BiInTa₂O₈ [P-1, #2], neutral tantalum vacancy, in the tantalum-rich limit / ML-r2SCAN / formation energy E_f 15.17 eV